crystal; space group; theory; remark; result
cubic CaF2(111)/orthorhombic Ca2Si(100) interface, lattice match 2; -; ML-r2SCAN+rVV10; this method failed a lab check; work of separation (WoS) 0.46 J/m2
a-SiO2/(Al,Tl)O_x/a-HfO2 (Al:Tl = 50:50 in the interlayer); -; ML-r2SCAN; "a learned potential made the glass; this method failed a lab check; the HfO2 is largely crystalline"; threshold voltage shift ΔV_th -0.729 V
melt-quenched amorphous Hf52Se38As10; -; ML-r2SCAN with HSE06's shift; "a learned potential made the glass; this method failed a lab check"; estimated Tauc gap energy E_T 2.54 eV
Sr2MgSbAs; Cmc21; ML-r2SCAN and r2SCAN+rVV10; -; ε(0) 14.0